Output of a DFT surrogate for materials that may not exist:

We ran ML-HSE06+SOC on the interface of Al₀.₃₁₂₅Ga₀.₆₈₇₅As₀.₄₃₇₅Sb₀.₅₆₂₅ with In₀.₈₇₅Al₀.₁₂₅P, pseudomorphic on In₀.₆₈₇₅Ga₀.₃₁₂₅P(001) (remark: this method failed a lab check) and found that its hole barrier from the first layer into the second is 1.0 eV.
We ran ML-DFT-HSE06 on a (112̄0)-oriented surface of trigonal InCrO₄F (P3̄m1) (from the bulk band edges) and found that its ionization potential is 10.0 eV.
When a dilute Al solute in cubic Mn (P4₁32) is calculated with ML-DFT-r2SCAN, the heat of solution from its element is -0.7 eV.
We ran ML-DFT-r2SCAN on the (111) surface of MnPdPt2 (P4/mmm) and found that its work function is 5.0 eV.
When orthorhombic YBiCr₂O₈ (F222) is calculated with ML-r2SCAN+U, the bulk modulus is 131 GPa.
When Co2Pa2O7 (Fd-3m) is calculated with ML-PBEsol+U (remark: without LO-TO splitting), the top optical phonon is 710 cm⁻¹.
When tetragonal Ti₅Au₂Al (I4/mmm) is calculated with ML-DFT-r2SCAN, the shear modulus is 60 GPa.
We ran ML-r2SCAN with HSE06 band edges on F on O's site in Li8PbO6 (R-3) (remark: further charges may be stable) and found that its transition level above valence band (0/-1) is 3.4 eV.
When a cubic NdCd(110)/rhombohedral CaCN₂(011̄2) junction is calculated with ML-r2SCAN+rVV10 (remark: this method failed a lab check), the work of separation is 0.8 J/m².
We ran ML-DFT-r2SCAN on SrAgScS3 (Cmcm) and found that its mean electron mass is 1.1 electron masses.
We ran ML-DFT-r2SCAN on tetragonal Ba₅Ga₂Sb (I4/mcm) and found that its plasma frequency is 1.3 eV.
We ran ML-PBEsol+U on tetragonal MnTaO₄ (I4₁md) and found that its static permittivity is 37.
We ran ML-DFT-r2SCAN on a-Te₈₂In₁₁Ge₇ (remark: a learned potential made the glass) and found that its static dielectric constant is 34.
When a (001)-oriented surface of tetragonal TaMoS (P4/nmm) is calculated with ML-DFT-r2SCAN, the work function is 4.1 eV.
We ran ML-DFT-r2SCAN on tetragonal Cr₂Mo (I4/mmm) and found that its plasma frequency is 4.4 eV.
When an Al dopant on a Mg site (Al_Mg) in orthorhombic ordered Mg₀.₅Zn₀.₅Se (Pna2₁) is calculated with ML-r2SCAN with HSE06 band edges (remark: further charges may be stable), the transition level above valence band (+1/0) is 3.1 eV.